These calculated values have been blurred a little, so none is exact

Formula  Symmetry  System  Theory  Remark  Result
Ni  -  Pt_Ni bound to a nearest-neighbour Ni vacancy, fcc  approximate r2SCAN  -  migration barrier (in all three dimensions) 1.53 eV
3C-SiC  -  C at a Si site paired with C on the Si site  approximate HSE06  -  binding energy (positive if they attract) (C_Si(0) + C_Si(0) + h⁺ → C_Si–C_Si(+1)) 0.46 eV
germanium  -  one N atom in place of a host Ge atom with the C_Ge substitutional defect as its nearest neighbour  approximate HSE06  -  energy gain upon C_Ge(0) + N_Ge(-1) + 2 e⁻ → C_Ge–N_Ge(-3) 0.47 eV
β-Si3N4  P63/m  Hf on Si's site next to a vacancy of N  approximate HSE06  -  complex binding energy for total charge 0 2.06 eV
wurtzite AlN  -  Be substituting for Al paired with Hf in place of one Al atom  approximate HSE06  -  CBM-referenced depth of ε(+1/0) 5.22 eV
Al2O3  R-3c  interstitial sodium diffusion, corundum, charge +1  approximate HSE06  -  long-range migration barrier (within the (0 0 1) plane) 3.18 eV
zinc-blende GaAs  -  O on As's site next to Zn on Ga's site  approximate HSE06  the host may rearrange around O_As–Zn_Ga(-2); at or just beyond a band edge in HSE06  transition level above valence band (0/-2) 1.85 eV
zinc-blende ZnS  -  substitutional Ag on the Zn site immediately neighbouring a single H interstitial  approximate HSE06  -  (+1/0) level measured from the valence band maximum -0.2 eV
2H-WSe2  P63/mmc  nearest-neighbour configuration of P at a site normally held by Se and substitutional Re on the W site  approximate HSE06  the donor level of Re_W is probably too deep  binding energy (positive if they attract) (P_Se(-1) + Re_W(+1) → P_Se–Re_W(0)) 0.71 eV
tetragonal SrTiO3  -  N interstitial, q = +3  approximate r2SCAN  -  activation energy for migration (within the (0 0 1) plane) 0.35 eV
monoclinic ZrO2  -  substitutional Nb on the Zr sublattice  approximate HSE06  -  ε(+1/0) above the valence band maximum 3.9 eV
silicon  -  Sn on Si's site next to interstitial Si  approximate HSE06  -  energy gain upon Sn_Si(0) + Si_i(+2) → Sn_Si–Si_i(+2) 0.41 eV
C  Fd-3m  Mg occupying one C site directly beside substitutional Sn on the C site  approximate HSE06  -  association energy for Mg_C(+1) + Sn_C(0) → Mg_C–Sn_C(+1) 4.82 eV
quartz (SiO2)  P3221  H at an interstitial site and Zr occupying one Si site side by side  approximate HSE06  -  binding energy associated with Zr_Si(0) + H_i(+1) → Zr_Si–H_i(+1) 0.19 eV
LaAlO3  R-3c  copper migration by the interstitial mechanism, rhombohedral, charge +2, unpaired electrons: 1  approximate HSE06  -  energy barrier for diffusion (excluding formation) (in all three dimensions) 1.95 eV
In0.5Ga0.5As, with In and Ga in alternate (001) planes (the real alloy is mostly random)  -  Zn on Ga's site next to a vacancy of Ga  approximate HSE06  Zn_Ga–v_Ga(-1) can rearrange into a lower defect; Zn_Ga–v_Ga can rearrange into a lower defect; v_Ga can rearrange into a lower defect  binding energy in the neutral charge state -0.55 eV
monoclinic HfO2  -  Nb_Hf-H_i complex  approximate HSE06  -  transition level above valence band (+1/0) 3.39 eV
bulk 2H-MoS2  -  S monovacancy adjacent to Nb occupying one Mo site  approximate HSE06  -  ε(-1/-2) − E_V 1.15 eV
bixbyite In2O3  Ia-3  N in place of one O atom paired with a H_i interstitial  approximate HSE06  -  E(+3/0) − E_VBM 0.83 eV
anatase TiO2  -  F_O-V_Ti complex  approximate HSE06  the host may rearrange around F_O–v_Ti(+2); the host may rearrange around F_O–v_Ti(+1)  ε(+2/+1) − E_V 0.86 eV
rutile SnO2  -  F on O's site next to a vacancy of O  approximate HSE06  -  ε(+3/+1) − E_V 2.42 eV
litharge-type SnO  -  vacancy-assisted F on O sites (with V_O) in charge state +1  approximate r2SCAN  -  rate-limiting migration barrier (within the (0 0 1) plane) 1.68 eV
zinc-blende AlAs  F-43m  V_As defect directly beside O occupying one As site  approximate HSE06  the host may rearrange around O_As–v_As(0); O_As–v_As can rearrange into a lower defect  charge-neutral pair binding energy 1.01 eV
Sc2O3  -  substitutional In on the Sc sublattice diffusing with a Sc vacancy in the -3 charge state, bixbyite  approximate r2SCAN  -  rate-limiting migration barrier (in all three dimensions) 2.46 eV